Surrogate-model predictions

{"compound": "HfSiO4", "space_group": "I41/amd", "system": "Al on Hf's site next to La on Hf's site", "method": "ML-predicted hybrid DFT (HSE06)", "binding energy (positive if they attract) (Al_Hf(-1) + La_Hf(-1) → Al_Hf–La_Hf(-2)) [eV]": -0.07}